A fitted model's guesses for known or invented materials (not calculations)

BeZn7Cu8O16 [Cmmm] was studied in ML-PBEsol+U (remark: without LO-TO splitting), where its highest zone-center phonon frequency equals 691 cm⁻¹.